Q: What does ML-r²SCAN+rVV10 give for Sc2Ge2PoF13 in No. 2?
A: The bulk modulus is 21.4 GPa.

Q: What does ML-r²SCAN+rVV10 give for RbNaI2 in No. 166?
A: The hole mass is 2.10 m_e.

Q: What does ML-r²SCAN with HSE06 band edges give for a film of RuO2 on InAlAs2(001) (remark: this method failed a lab check)?
A: The electron barrier is 0.87 eV.

Q: What does ML-BEEF-vdW, on RPBE's structures give for the (100) facet of Y3ZnGa12 in No. 123?
A: The adsorption energy of H by BEEF-vdW is 0.00 eV.

Q: What does ML-r²SCAN+U+rVV10 give for NaMnInBr4 in No. 11?
A: The hole mass is 1.52 m_e.

Task: estimate the ML-r²SCAN+rVV10 result for the (11-1) surface of KSb3S5 in P21/c.
Answer: ionization energy 5.06 eV

Task: estimate the ML-r2SCAN result for Ni3AuIr2 in P4/mmm.
Answer: predicted band gap 0.00 eV

Task: estimate the ML model of a learned potential result for amorphous Si71La20Mg9 oxide.
Answer: density 3.17 g/cm³

Task: estimate the ML-r²SCAN+rVV10 result for the (011) facet of InTi2O5 in No. 10.
Answer: ionization energy 5.93 eV

Task: estimate the ML model of the study of adsorption in HSE06+D4 (starting from r²SCAN's structures) result for the (110) facet of NbAl3 in No. 221.
Answer: adsorption energy of CO by HSE06+D4 -2.00 eV

Task: estimate the ML-PBEsol+U result for MgNiF4 in Cmmm.
Answer: static permittivity 5.17

Task: estimate the ML-r²SCAN+rVV10 result for ScICl2 in C2/m.
Answer: predicted band gap 2.74 eV

Q: What does ML-r²SCAN on a learned potential's paths give for titanium diffusing interstitially in TiNbCS2 in No. 156 (path: the easiest)?
A: The migration barrier is 1.40 eV.

Q: What does ML-r²SCAN+rVV10 give for hexagonal Sr(0001) grown on zinc-blende BeTe(110) (remark: this method failed a lab check)?
A: The work of separation is 0.98 J/m².

Task: estimate the ML-r2SCAN result for a neutral v_{Ni} center in Ga3SiNi5Sn2 in No. 55 (Ni-rich).
Answer: defect formation energy 0.73 eV

Task: estimate the ML-r2SCAN result for YHf2N3 in No. 12.
Answer: bulk modulus 244 GPa